Values estimated by a neural network for possibly hypothetical materials (not simulated directly)

According to ML-r2SCAN meta-GGA, Ca4Pd3Ga (space group Pmm2) has a plasma frequency of 3.5 eV.